Sb in Ta at 400 K / ML-r2SCAN / Gibbs energy of GB segregation -0.76 eV
indium in copper at 900 K / ML-r2SCAN / Gibbs energy of GB segregation -0.54 eV
scandium in aluminum at 500 K / ML-r2SCAN / Gibbs energy of GB segregation -0.38 eV
palladium in tantalum at 450 K / ML-r2SCAN / Gibbs energy of GB segregation -0.56 eV